Formula, Method, Remark, Average number of nearest neighbors per cation
amorphous Si72Ni28 oxide, ML-r2SCAN+rVV10, a learned potential made the glass, 4.05
"In2O3-ZnO-SiO2 glass (41.8 mol% In2O3 and 14.2 mol% SiO2, balance ZnO)", ML-r2SCAN+rVV10, a learned potential made the glass, 5.03
amorphous Al49Ba28Mo23 oxide, ML-r2SCAN+rVV10, a learned potential made the glass, 5.37
"HfO2-Ta2O5-B2O3-Nb2O5 glass (20.3 mol% B2O3, 19.5 mol% Ta2O5 and 16.4 mol% Nb2O5, balance HfO2)", ML-r2SCAN+rVV10, a learned potential made the glass, 5.23
"Al2O3-ZrO2-Nb2O5 glass (40.5 mol% Al2O3 and 18.3 mol% Nb2O5, balance ZrO2)", ML-r2SCAN+rVV10, a learned potential made the glass, 5.41
B0.39Al0.38Si0.23O0.65N0.65 glass, ML-r2SCAN+rVV10, a learned potential made the glass, 3.71
amorphous Hf89Si11 oxynitride with 50% N, ML-r2SCAN+rVV10, a learned potential made the glass, 5.73
Y2O3/Al2O3-doped SiO2 glass (10.9 mol% Y2O3 and 3.4 mol% Al2O3), ML-r2SCAN+rVV10, a learned potential made the glass, 4.41
amorphous Al65Hf23Si12 oxide, ML-r2SCAN+rVV10, a learned potential made the glass, 4.94
amorphous Hf66Nb34 oxide, ML-r2SCAN+rVV10, a learned potential made the glass, 6.25
Hf0.86Al0.14O0.81N0.75 glass, ML-r2SCAN+rVV10, a learned potential made the glass, 5.69
amorphous Sn48Al39In13 oxide, ML-r2SCAN+rVV10, a learned potential made the glass, 5.42
Zr0.84B0.09Al0.07O1.28N0.43 glass, ML-r2SCAN+rVV10, a learned potential made the glass, 5.90
amorphous Si38Nb31Al17Bi14 oxide, ML-r2SCAN+rVV10, a learned potential made the glass, 4.63
amorphous Y89Ca7Si4 oxynitride with 18% N, ML-r2SCAN+rVV10, a learned potential made the glass, 5.65
amorphous Hf64B21Zr15 oxide, ML-r2SCAN+rVV10, a learned potential made the glass, 5.89